Learned estimates of DFT results.

When Na2MnGa2O6 (C2/m) is calculated with ML-HSE06, the predicted energy band gap is 4.2 eV.
When the PbHfO3/SrZr0.5Hf0.5O3 heterojunction, pseudomorphic on LaScO3(001) is calculated with an ML model of a dielectric-dependent hybrid+SOC (remark: this method failed a lab check), the barrier height for holes going from the first layer to the second layer is 1.3 eV.
We ran ML-r²SCAN with HSE06 band edges on a Pd2B/diamond(111) Schottky contact (remark: this method failed a lab check) and found that its Ec − EF at the interface is 4.3 eV.
We ran ML-r²SCAN+rVV10 on C22H32N2O5 (P1) and found that its predicted energy band gap is 3.9 eV.